ML-DFT (r2SCAN) gives NaGaAs$_{2}$O$_{7}$ (space group C2) a F$_{vib}$(200 K) of 63 meV/atom.
ML-DFT (r2SCAN) predicts that Ta30Nb3Co30Cu2 (space group Pbam) has a hyperbolic bandwidth of 0.00 eV.
ML-DFT (r2SCAN) predicts that PtW$_{3}$O$_{8}$ (space group Immm) has a spectral position of the reflectivity minimum of 459 nm.
ML-r2SCAN shifted to the HSE06 gap predicts that Sc4Si6Sn3O24 (space group Cmc21) has a long-wavelength birefringence of 0.03.
ML-r2SCAN+rVV10 gives Ba$_{8}$Ca$_{8}$TaV$_{7}$S$_{32}$ (space group P2$_{1}$/m) a cohesive energy of 5.0 eV/atom.
ML-r2SCAN+U shifted to the HSE06 gap predicts that Sr$_{12}$La$_{3}$NdCd$_{8}$Ge$_{8}$O$_{48}$ (space group P$\bar{1}$) has a real part of the complex refractive index at 589 nm of 2.0.
ML-DFT (r2SCAN) predicts that Sr$_{9}$La$_{3}$Ca$_{5}$Nb$_{7}$O$_{36}$ (space group P$\bar{1}$) has a hole effective mass along the c axis of 8 mₑ.
ML-DFT (r2SCAN) predicts that Ti$_{6}$CuN$_{4}$ (space group Cmcm) has a N(E$_{F}$) of 0.45 per eV per atom.
ML-r2SCAN shifted to the HSE06 gap gives Cd2(NO4)F (space group P21/c) a real part of the complex refractive index at 589 nm of 1.8.
ML-r2SCAN shifted to the HSE06 gap + spin-orbit coupling predicts that Na$_{2}$Cd$_{2}$PoTeS (space group I222) has a Δn(589 nm) of 0.3.
ML-DFT (r2SCAN) gives Al2Ta3 (space group P4/mmm) an elastic constant C$_{11}$ of 259 GPa.
ML-DFT (r2SCAN) gives Hf$_{2}$Zr$_{3}$Si$_{15}$Ru$_{3}$ (space group Amm2) a solar absorptivity of the opaque material of 45 %.